{"formula": "cubic AlP(110)/tetragonal ZnSnAs₂(110)", "xc": "ML-r2SCAN+rVV10 with HSE06 band edges", "VBO (film − the substrate) [eV]": -1.15}
{"formula": "orthorhombic Cs₂Se₃(010)/α-Li₂O(111)", "xc": "ML-r2SCAN+rVV10 with HSE06 band edges", "VBO (film − the substrate) [eV]": 0.92}
{"formula": "trigonal Rb₂PtC₂(112̄0)/tetragonal CsAgO(101), lattice match 3", "xc": "ML-r2SCAN+rVV10 with HSE06 band edges", "VBO (film − the substrate) [eV]": 1.66}
{"formula": "TiO₂(112) (I4₁/amd)/cubic SrO(100)", "xc": "ML-r2SCAN+rVV10 with HSE06 band edges", "VBO (film − the substrate) [eV]": -2.66}
{"formula": "cubic NaF(100)/tetragonal SnO₂(101), lattice match 2", "xc": "ML-r2SCAN+rVV10 with HSE06 band edges", "VBO (film − the substrate) [eV]": -2.18}
{"formula": "hexagonal PbI₂(0001) [4H polytype]/cubic GaAs(110)", "xc": "ML-r2SCAN+rVV10 with HSE06 band edges", "VBO (film − the substrate) [eV]": -1.48}
{"formula": "orthorhombic SrSi₆N₈(100)/hexagonal MoSe₂(0001)", "xc": "ML-r2SCAN+rVV10 with HSE06 band edges", "VBO (film − the substrate) [eV]": -1.75}
{"formula": "rhombohedral Bi₂Se₃(0001)/monoclinic Lu₂SiO₅(201̄)", "xc": "ML-r2SCAN+rVV10 with HSE06 band edges", "VBO (film − the substrate) [eV]": 1.86}